Approximate values: calculated results with some random noise added.

The approximate r2SCAN+rVV10 with HSE06 band edges number for the valence band offset of ScPdSb with respect to MgSe2 of MgSe2(100) (Pa-3) covered by ScPdSb(100) (F-43m) is 1.51 eV.
With the approximate PBE0 functional, the binding energy of the complex (C_{O}^+6 + Zr_{Al}^+1 → (C_{O}-Zr_{Al})^+7, isolated defects minus complex) for a C–Zr defect pair (CO–ZrAl) in alpha-Al2O3 (remark: C_O–Zr_Al(+7) has rearranged away from the named sites; C_O–Zr_Al(+7) may not be converged; the host may rearrange around C_O–Zr_Al(+7); C_O(+6) may not be converged) works out to about -2.74 eV.
Note that the approximate DFT-r2SCAN lowest total energy found for defects 4.34 Å apart minus that of the nearest pair in the -1 charge state for F on O's site next to Sr on Hf's site in HfO2 (Pca21) is about 0.13 eV.
We report the approximate r2SCAN with HSE06 band edges Φ_Bn for YGa2 on GaSb(001) (remark: this method failed its lab check) as 0.36 eV.
Our approximate DFT-HSE06 estimate of the ΔE for solute transfer (bulk InP → bulk In0.5Ga0.5As) for antimony substituted for arsenic or phosphorus at the interface between In0.5Ga0.5As and the InP(001) substrate (1.43×10¹⁴ per cm²) is about -0.2 eV.
